* TcCr₂SrO₆ (R3): ML-DFT-HSE06 ε_∞ 5.32
* SiGe (Ge content 78.125%)/AlGaSb (Al content 18.75%) interface, pseudomorphic on InP₀.₅Sb₀.₅(110): ML-HSE06 + spin-orbit coupling (remark: this method failed a lab check) ΔE_c (second layer relative to the first layer) 1.10 eV